Estimates from a network trained on simulations for materials that may not exist (not simulated directly):

| crystal | symmetry | system | functional | result |
|---|---|---|---|---|
| PrMgNi | P-62m | (11-20) surface | an ML model of the study of adsorption in HSE06+D4 (starting from r²SCAN's structures) | E_ads of CO (HSE06+D4) -2.25 eV |
| V8GaC4 | C2/m | (20-3) surface | ML-RPBE | DFT-RPBE CO adsorption energy -2.48 eV |
| NbWMn4(1 0 -1) slab | #8 | - | ML-r2SCAN meta-GGA | r²SCAN ΔE_ads(S) -3.10 eV |
| SrSiAs2(1 0 -1) slab | #15 | - | an ML model of the study of adsorption in HSE06 (starting from r²SCAN+rVV10's structures) | ΔE_S* (HSE06) -0.64 eV |
| Ho15Zn4Cu6Ge15(0 1 1) slab | #6 | - | an ML model of the study of adsorption in HSE06+D4 (starting from r²SCAN's structures) | E_ads of OH (HSE06+D4) -2.11 eV |
| CaNi2CoGe(1 1 3) slab | #129 | - | an ML model of the study of adsorption in HSE06+D4 (starting from r²SCAN's structures) | adsorption energy of hydrogen from HSE06 with the D4 dispersion correction -0.97 eV |
| Ni12Zn3Al | P4/mmm | (102) surface | ML-RPBE | ΔE_S (RPBE) -1.84 eV |
| CaFe2(1 1 1) slab | #227 | - | ML-RPBE | ΔE_H (RPBE) -0.59 eV |
| LaCo2Sb2(1 1 6) slab | #139 | - | ML-BEEF-vdW, on RPBE's structures | energy of adsorption E_ad of hydrogen at the BEEF-vdW level -0.14 eV |
| Ba5I2O12(0 0 1) slab | #62 | - | an ML model of the study of adsorption in HSE06 (starting from r²SCAN's structures) | energy of adsorption of OH from the Heyd–Scuseria–Ernzerhof (HSE06) functional 1.62 eV |
| TiTaC2(10-14) slab | #166 | - | ML-r2SCAN meta-GGA | r²SCAN ΔE_ads(O) 0.14 eV |
| Li6B7C5(10-10) slab | #189 | - | ML-RPBE | ΔE_N (RPBE) -0.15 eV |
| ThHg6 | P4/mmm | (105) surface | an ML model of the study of adsorption in HSE06 (starting from r²SCAN's structures) | energy of adsorption of CO from the Heyd–Scuseria–Ernzerhof (HSE06) functional -0.90 eV |
| Ti3SiGe2(0 1 0) slab | #72 | - | an ML model of the study of adsorption in HSE06 (starting from r²SCAN's structures) | ΔE_H* (HSE06) -0.17 eV |
| La3AlO(1 1 0) slab | #221 | - | ML-RPBE | ΔE_O (RPBE) -2.76 eV |
| Co3O4(2 0 1) slab | #65 | - | ML-r2SCAN meta-GGA | NH3 adsorption energy using the regularized-restored SCAN (r²SCAN) functional -1.46 eV |
| BaCr2O4(1 1 1) slab | #227 | - | ML-RPBE | ΔE_H (RPBE) -0.42 eV |
| LaPd2ZnAl(1 1 2) slab | #119 | - | ML-RPBE | ΔE_S (RPBE) -1.85 eV |
| LaScAl4(01-15) slab | #166 | - | ML-BEEF-vdW, on RPBE's structures | energy of adsorption E_ad of hydrogen at the BEEF-vdW level -0.53 eV |
| Pd5Zn2As(1 0 1) slab | #70 | - | ML-r2SCAN meta-GGA | r²SCAN ΔE_ads(O) 1.09 eV |
| Li2PaSbO6 | R-3 | (21-34) surface | an ML model of the study of adsorption in HSE06+D4 (starting from r²SCAN's structures) | E_ads of OH (HSE06+D4) 0.93 eV |
| Bi2Fe4O9 | Pbam | (100) surface | an ML model of the study of adsorption in HSE06 (starting from r²SCAN's structures) | ΔE_H* (HSE06) -0.79 eV |
| Ba2GaRu3(0001) slab | #147 | - | ML-RPBE | DFT-RPBE CO adsorption energy -0.97 eV |
| LiCoTi2 | Amm2 | (100) surface | ML-RPBE | DFT-RPBE OH adsorption energy -1.88 eV |
| Ru2Se3O(1 1 1) slab | #205 | - | ML-RPBE | ΔE_N (RPBE) 1.11 eV |
| Y6CP2 | P21/c | (10-1) surface | ML-RPBE | ΔE_H (RPBE) -1.04 eV |
| Nb5Mn3 | P4/mmm | (001) surface | ML-r2SCAN meta-GGA | r²SCAN ΔE_ads(H) -0.94 eV |
| Ru3Al(2 1 0) slab | #225 | - | an ML model of the study of adsorption in HSE06+D4 (starting from r²SCAN's structures) | adsorption energy of hydrogen from HSE06 with the D4 dispersion correction -0.92 eV |
| Ti5Se4(1 1 0) slab | #87 | - | an ML model of the study of adsorption in HSE06+D4 (starting from r²SCAN's structures) | adsorption energy of sulfur from HSE06 with the D4 dispersion correction -1.47 eV |
| Hf3Fe8Ga(01-18) slab | #160 | - | ML-RPBE | ΔE_C (RPBE) 1.06 eV |
| Rb6NiRh(1 1 -2) slab | #5 | - | ML-BEEF-vdW, on RPBE's structures | BEEF-vdW adsorption energy of CO -1.10 eV |
| PdCu6Au(1 1 0) slab | #123 | - | ML-r2SCAN meta-GGA | r²SCAN ΔE_ads(H) -0.29 eV |